Formula; Symmetry; Method; Conduction-band effective mass [m₀]
Na2ZnCdB2Se3O3; P-1; ML-r2SCAN+rVV10; 0.4
Sb(PO4)(OH); P-1; ML-r2SCAN meta-GGA; 1.1
MgCl2·9H2O; C2/c; ML-r2SCAN+rVV10; 0.5
(C6H8O2)(C6I2F4); P-1; ML-r2SCAN+rVV10; 4